| compound | space group | functional | static dielectric constant |
|---|---|---|---|
| monoclinic Pd(BrO3)2 | P21/c, no. 14 | ML-r²SCAN and r²SCAN+rVV10 | 7.2 |